A fitted model's guesses (not first-principles results):

According to ML-r2SCAN meta-GGA, the (010) surface of TiNiB (Cmcm) has an E_vac − EF of 4.81 eV. At the ML-r2SCAN meta-GGA level, the S impurity in HCP Co at T = 550 K shows a ΔG_seg (bulk → GB) of -0.97 eV. At the ML-r2SCAN meta-GGA level, the (100) face of SnPt₃Sm (No. 129) shows a γ_surf of 1.17 J/m². At the ML-r²SCAN with HSE06 band edges level, Sr at the Ag position (Sr_{Ag}) in ScZn₂AgS₄ (No. 121) (remark: further charges may be stable) shows a (0/+1) level relative to the valence band maximum of 2.87 eV. At the ML-HSE06 hybrid DFT level, interstitial O in Sn3MgPtO6 (R-3c) (remark: further charges may be stable) shows a (-1/0) level relative to the valence band maximum of 1.10 eV. At the ML-HSE06 hybrid DFT level, a B-on-Be antisite defect (B_{Be}) in Be₃B₇N₇Te₃ (No. 2) (remark: further charges may be stable) shows a (-1/0) level relative to the valence band maximum of 2.07 eV. At the ML-r2SCAN meta-GGA level, CaO-SiO₂-TiO₂ glass (molar ratio 43:34:23) (remark: a learned potential made the glass) shows a formation energy per atom of -3.18 eV/atom. At the ML-r2SCAN meta-GGA level, the (302̄) face of TaCuTe₃ (No. 10) shows a γ_surf of 0.12 J/m². At the ML-r²SCAN+rVV10 level, the (010) face of Li₂SiS₃ (No. 9) shows an ionisation energy of 6.29 eV. According to ML-r²SCAN+rVV10, La₂O₃-Nb₂O₅ glass (molar ratio 66:34) (remark: a learned potential made the glass) has a dens. of 5.80 g/cm^3. At the ML-r²SCAN+rVV10 with HSE06 band edges level, rhombohedral BaTiO₃(112̄0) covered by GeS(001) shows a hole barrier from the film into the substrate of 2.54 eV. According to ML-r2SCAN meta-GGA, the (0001) face of Rh₃BSb (No. 194) has an E_vac − EF of 4.53 eV. At the ML-r²SCAN+rVV10 level, a Td-WTe₂ contact to WSi₂N₄ monolayer shows an energy per unit area to separate the interface into unrelaxed slabs of 0.27 J/m². At the ML model of the study of adsorption in HSE06 (starting from r²SCAN's structures) level, the (40-1) surface of Ba2Sr5Ca4 (C2/m) shows an E_ads of OH (HSE06) of -2.39 eV. At the ML-r²SCAN+rVV10 level, Se₃₅S₂₉Li₂₀Ge₁₆ glass (remark: a learned potential made the glass) shows a dens. of 3.56 g/cm^3. At the ML-r²SCAN+rVV10 level, Xe(111) grown on Ge₂As₂Te₅(0001) (remark: this method failed a lab check) shows a W_sep of 0.17 J/m².